Machine-learning estimates for real and hypothetical materials (not calculations)

Formula	Theory	Remark	Result
β-Ga0.5Al1.5O3/β-Al1.25In0.25Ga0.5O3 heterostructure, strained to β-Al0.5Ga1.5O3 (−201)	an ML model of a dielectric-dependent hybrid + spin-orbit coupling	this method failed a lab check	conduction band lineup (β-Al1.25In0.25Ga0.5O3 measured from β-Al1.5Ga0.5O3) -0.5 eV
KNb0.5Ta0.5O3/PbHfO3 heterostructure, strained to AgNb0.75Sb0.25O3 (001)	an ML model of a dielectric-dependent hybrid + spin-orbit coupling	this method failed a lab check	conduction band lineup (PbHfO3 measured from KTa0.5Nb0.5O3) 0.8 eV
β-AlGa0.5In0.5O3/β-Al0.75In0.5Ga0.75O3 heterostructure, strained to β-Al0.5Ga1.5O3 (010)	an ML model of a dielectric-dependent hybrid + spin-orbit coupling	this method failed a lab check	conduction band lineup (β-Al0.75In0.5Ga0.75O3 measured from β-AlIn0.5Ga0.5O3) -0.1 eV
Ba0.5Ca0.5Zr0.5Hf0.5O3/SrZrO3 heterostructure, strained to NdScO3 (001)	an ML model of a dielectric-dependent hybrid + spin-orbit coupling	this method failed a lab check	conduction band lineup (SrZrO3 measured from Ba0.5Ca0.5Zr0.5Hf0.5O3) 0.1 eV